At the ML-r2SCAN with HSE06 band edges level, a N dopant on an O site in BaMgTe2O7 [Ama2] (remark: further charges may be stable) shows an E(+/0) - E_VBM of 1.76 eV.
At the ML-DD-RSH-CAM level, an Al dopant on a Mg site in Cu2MgSiSeS3 [Cm] (remark: further charges may be stable) shows an E(+/0) - E_VBM of 2.76 eV.
At the ML-r2SCAN with HSE06 band edges level, a F dopant on a Se site in palladium monoselenide [P4_2/mbc] (remark: further charges may be stable) shows an E(+/0) - E_VBM of 0.88 eV.
According to ML-DFT-HSE06, O vacancy in La2ZnTiO6 [P21/c] (remark: further charges may be stable) has an E(+/0) - E_VBM of 3.31 eV.